# Estimates from a network trained on simulations for real and hypothetical materials (not simulated directly)

* rhombohedral CrCl3(0001) on top of cubic KMgF3(100): ML-r2SCAN+rVV10 (remark: this method failed a lab check) W_sep 0.2 J m⁻²
* Al2In16Pb6S33 (C2/m): ML-r²SCAN ε_s 34
* K2Na2BeP2 (C2/m): ML-r2SCAN and r2SCAN+rVV10 ε_∞ 4.4
* K3Ca2RhO6 (P-1): ML-r²SCAN ε_∞ (r2SCAN) 5.1
* ordered Mg0.5Zn0.5Se (I-42d), substitutional Cu impurity at the Mg site (Cu_Mg), Δμ at the growth limit of lowest defect ΔH_f: ML-r2SCAN+rVV10 with HSE06 band edges (remark: further charges may be stable) energy of defect formation with the Fermi level at the gap centre 0.3 eV
* ZnIn2Si2 (C2/m): ML-r²SCAN modulus of elasticity in shear 20 GPa
* bilayer CrOBr: ML-r2SCAN+rVV10 (remark: this method failed a lab check) work of separation W_sep 0.25 J m⁻²
* TaTcSi (P-62m): ML-r²SCAN bulk elastic modulus 260 GPa
* LiMnSnO4 (Imma): ML-HSE06 ε_∞ 3.8
* Rb2CsLaCl6 (P21/c): ML-r2SCAN+U predicted electronic band gap 5.5 eV
* Zr3AlC (Cmcm): ML-r²SCAN unscreened plasma frequency 3.7 eV
* Sr24Zn7VS32 (Cm): ML-HSE06 predicted electronic band gap 2.4 eV
* Ba3Y2H2O5 (Imm2): ML-GGA-PBEsol modulus of elasticity in shear 41 GPa
* Ni2Ge(BO3)2 (10-11) surface (R-3), from the bulk band edges: ML-r2SCAN+U VBM depth below vacuum 6.1 eV
* Rb4PbO4 (P21/c), (100) surface: ML-r2SCAN+rVV10 γ_surf 0.4 J m⁻²
* tetragonal Sr4P2O(101) on top of orthorhombic BaAg2(112): ML-r2SCAN+rVV10 (remark: this method failed a lab check) W_sep 0.9 J m⁻²
* ScNbO4 (100) surface (Cmc21), from the bulk band edges: ML-r²SCAN VBM depth below vacuum 7.0 eV
* TiAl(101) on KBr(001) (rock salt structure): ML-r2SCAN+rVV10 (remark: this method failed a lab check) W_sep 0.4 J m⁻²
* Ra6Mn6Ni5Pb2O26 (P3): ML-r²SCAN modulus of elasticity in shear 45 GPa
* MgIr2 on c-BN(110): ML-r2SCAN with HSE06 band edges (remark: this method failed a lab check) Schottky barrier Φ_n 2.5 eV
* ScPdGa5 (111) surface (P4/mmm): ML-r2SCAN+rVV10 E_vac − E_F 4.3 eV
* AgNi3Fe2O4(BO3)2 (010) surface (P21/c): ML-r2SCAN+U VBM depth below vacuum 5.7 eV
* InAs1−xSbx (x = 0.25)/GaSb heterojunction grown on In0.375Ga0.625As(001): ML-HSE06+SOC (remark: this method failed a lab check) VBO (InAs0.75Sb0.25 − GaSb) -0.4 eV
* 1L BiOCl/TaC(100) interface: ML-r2SCAN+rVV10 with HSE06 band edges (remark: this method failed a lab check) Schottky barrier Φ_n -0.5 eV
* Ca6La5O15 (P1): ML-r2SCAN+U conduction-band effective mass 18 mₑ
* AlGa2O5 (Cmcm): ML-PBEsol+U ε_∞ 4.6
* a-Al2O3 with a crystalline RuTa metal gate: ML-r²SCAN (remark: a learned potential made the glass; this method failed a lab check) effective work function 4.2 eV
* C6H20CoN2O12 (01-1) surface (P-1), from the bulk band edges: ML-r2SCAN+U VBM depth below vacuum 5.7 eV
* GaAs1−xPx (x = 0.4375)/CdS heterojunction grown on GaAs(110): ML-HSE06+SOC (remark: this method failed a lab check) CBO (CdS − GaAs0.5625P0.4375) -0.7 eV
* CaMgGa2 (Pnma): ML-r²SCAN unscreened plasma frequency 3.3 eV
* amorphous SiO2/HfO2 with an oxide layer of 75% Bi and 25% Sn: ML-r²SCAN (remark: a learned potential made the glass; this method failed a lab check; the HfO2 is largely crystalline) ΔV_T -0.54 V
* Ru (P63/mmc), dilute Cu solute: ML-r²SCAN solution energy relative to the elemental solute 0.9 eV